Surrogate-model predictions

Formula	Functional	Remark	Work of separation [J/m^2]
film of Ag2GeS3(100) [Cmc2_1] on PbS(100) [Fm-3m]	ML-estimated r²SCAN+rVV10	-	0.4
film of TaSi2(10-10) [P6_422] on PrScO3(001) [Pnma]	ML-estimated r²SCAN+rVV10	this method failed a lab check: work of separation	2
P63mc InN(10-10) on Pnma Mg2SiO4(100)	ML-estimated r²SCAN+rVV10	-	1.6
film of HfH2(101) [I4/mmm] on Yb3Si5(10-11) [P-62m]	ML-estimated r²SCAN+rVV10	-	1.7
film of Nb3Sn(110) [Pm-3n] on LaAlO3(10-14) [R-3c]	ML-estimated r²SCAN+rVV10	this method failed a lab check: work of separation	2.1
film of MoB2(10-11) [R-3m] on NaBr(100) [Fm-3m]	ML-estimated r²SCAN+rVV10	this method failed a lab check: work of separation	0.7
film of SrGa4(112) [I4/mmm] on HoN(100) [Fm-3m]	ML-estimated r²SCAN+rVV10	this method failed a lab check: work of separation	1.1
film of NbB2(0001) [P6/mmm] on K(110) [Im-3m]	ML-estimated r²SCAN+rVV10	-	1.4
film of V8N(100) [P4_2/mnm] on YCu5(0001) [P6/mmm]	ML-estimated r²SCAN+rVV10	-	3.8
Sr(111) on OsO2(110) (rutile structure)	ML-estimated r²SCAN+rVV10	this method has passed no lab check, and failed one on pairs that react	2.9
TiO2(001) (brookite structure) with a Cd(0001) overlayer	ML-estimated r²SCAN+rVV10	this method failed a lab check: a work of adhesion's change between two substrates	0.5
film of LuS(100) [Fm-3m] on BeSe(100) [F-43m]	ML-estimated r²SCAN+rVV10	this method failed a lab check: work of separation	1.2